* 1L GaS supported on Ru(0001): ML-r²SCAN+rVV10 with HSE06 band edges (remark: this method failed a lab check) Schottky barrier to the conduction band 0.82 eV
* Al0.5Ga0.5As0.0625P0.9375/GaP0.375As0.625 heterojunction, pseudomorphic on GaAs(110): ML-HSE06+SOC (remark: this method failed a lab check) band offset CBM(second layer) − CBM(first layer) 0.07 eV